These calculated values have been blurred a little, so none is exact

* wurtzite GaN (space group P63mc), Cd on Ga's site next to In on Ga's site: approximate HSE06 binding energy E_b for Cd(Ga)[−] + In(Ga)[0] ⇌ (Cd(Ga)–In(Ga))[−] (energy cost of separating the pair) -0.32 eV
* Al2O3 (space group R-3c), Mg migration by the vacancy mechanism, corundum, on Al's site, paired with a vacancy of Al, charge -4: approximate HSE06 (remark: 1 of the search's elastic bands or relaxations gave no result, which could hide a lower path; The guest and the vacancy have formal charges of one sign, so they may repel, and be kept together only by the definition) migration energy in the (0 0 1) plane 2.27 eV
* β-Si₃N₄ (space group P6₃/m), vacant N site next to O incorporated on the N sublattice (Va(N)–O(N)): approximate HSE06 (remark: the host may rearrange around O_N(0)) binding energy E_b for neutral defects (energy cost of separating the pair) 2.65 eV
* ZnO, S incorporated on the O sublattice next to In incorporated on the Zn sublattice (S(O)–In(Zn)): approximate HSE06 binding energy E_b for In(Zn)[+] + S(O)[0] ⇌ (In(Zn)–S(O))[+] (energy cost of separating the pair) -0.03 eV
* HfO2 (space group Pca21), C on O's site next to Si on Hf's site: approximate HSE06 (+/2−) transition level above the valence band 3.56 eV
* Si, substitutional Sn next to substitutional In (Sn(Si)–In(Si)): approximate HSE06 binding energy E_b for E_F at the VBM (energy cost of separating the pair) 0.29 eV
* monoclinic Ga₂O₃, C incorporated on the O sublattice next to Be incorporated on the Ga sublattice (C(O)–Be(Ga)): approximate HSE06 (remark: Be_Ga–C_O(+5) has rearranged away from the named sites; Be_Ga–C_O(+5) may not be converged) (5+/3+) transition level below the conduction band 2.97 eV
* SiC (space group P6₃mc), interstitial Hf (Hfᵢ) diffusion, 4H, neutral: approximate r2SCAN (remark: The lowest form's or the saddle's largest moves, in the smaller cell and then in HSE06, add up to over 0.8 Å, so HSE06's value is less sure) migration energy in the (0 0 1) plane 1.89 eV
* Ge, substitutional S next to substitutional B (S(Ge)–B(Ge)): approximate HSE06 binding energy E_b for B(Ge)[−] + S(Ge)[+] ⇌ (B(Ge)–S(Ge))[0] (energy cost of separating the pair) 0.29 eV
* cubic Y2O3 (space group Ia-3), Hf on Y's site next to a vacancy of Y: approximate HSE06 binding energy E_b for neutral defects (energy cost of separating the pair) 3.74 eV
* SiO2 (space group P3221), Cr migration by the interstitial mechanism, α-quartz, charge 0, unpaired electrons: 4: approximate HSE06 [0 0 1] migration barrier 1.03 eV
* rhombohedral LaAlO₃, vacant La site next to Sr incorporated on the La sublattice (Va(La)–Sr(La)): approximate HSE06 (3−/4−) transition level above the valence band 1.4 eV
* WSe2 (space group P63/mmc), Sn migration by the interstitial mechanism, bulk 2H, charge +2: approximate r2SCAN (remark: r2SCAN's barrier changed by -0.26 eV from the smaller supercell to the larger, so it may not be converged in the cell's size) migration energy in the (0 0 1) plane 1.52 eV
* 2H-MoS2 (space group P63/mmc), Cl on S's site next to O on S's site: approximate HSE06 binding energy E_b for Cl(S)[0] + O(S)[0] ⇌ (Cl(S)–O(S))[0] (energy cost of separating the pair) 0.35 eV
* GaP (space group F-43m), La migration by the vacancy mechanism, zinc-blende, on Ga's site, paired with a vacancy of Ga, charge -3: approximate HSE06 (remark: The r2SCAN search in 216 sites also met a path whose top is at only about 2.2 eV) 3D migration barrier 2.39 eV
* InP, vacant P site next to C incorporated on the P sublattice (Va(P)–C(P)): approximate HSE06 binding energy E_b for C(P)[−] + Va(P)[+] ⇌ (C(P)–Va(P))[0] (energy cost of separating the pair) 0.14 eV
* monoclinic ZrO₂ (space group P2₁/c), interstitial O next to Ta incorporated on the Zr sublattice (Oᵢ–Ta(Zr)): approximate HSE06 (remark: Ta_Zr–O_i(+1) is lower with its parts further apart) binding energy E_b for Ta(Zr)[+] + Oᵢ[0] ⇌ (Ta(Zr)–Oᵢ)[+] (energy cost of separating the pair) -0.32 eV
* HfZrO4 (space group Pc), Ga on Hf's site next to La on Zr's site, an ordered alloy: approximate HSE06 (remark: the host may rearrange around Ga_Hf–La_Zr(0)) (0/2−) transition level above the valence band 1.06 eV
* α-SnO, Ga incorporated on the Sn sublattice next to F incorporated on the O sublattice (Ga(Sn)–F(O)): approximate HSE06 binding energy E_b for F(O)[+] + Ga(Sn)[−] ⇌ (F(O)–Ga(Sn))[0] (energy cost of separating the pair) 0.35 eV
* GeO₂ (space group P4₂/mnm), interstitial Ag (Agᵢ) diffusion, rutile, +2 charge state, unpaired electrons: 1: approximate HSE06 [0 0 1] migration barrier 0.11 eV
* BN (space group F4̄3m), interstitial Ni (Niᵢ) diffusion, zinc-blende, +2 charge state, unpaired electrons: 2: approximate r2SCAN 3D migration barrier 1.38 eV
* ZnTe, N incorporated on the Te sublattice next to Al incorporated on the Zn sublattice (N(Te)–Al(Zn)): approximate HSE06 binding energy E_b for Al(Zn)[+] + N(Te)[−] ⇌ (Al(Zn)–N(Te))[0] (energy cost of separating the pair) 0.92 eV
* zinc-blende GaAs (space group F-43m), N on As's site next to a vacancy of As: approximate HSE06 (remark: N_As–v_As can rearrange into a lower defect; v_As can rearrange into a lower defect) binding energy E_b for neutral defects (energy cost of separating the pair) 0.14 eV
* AlN, vacant Al site next to B incorporated on the Al sublattice (Va(Al)–B(Al)): approximate HSE06 (remark: B_Al–v_Al can rearrange into a lower defect; v_Al can rearrange into a lower defect) binding energy E_b for B(Al)[0] + Va(Al)[−] ⇌ (B(Al)–Va(Al))[−] (energy cost of separating the pair) 0.42 eV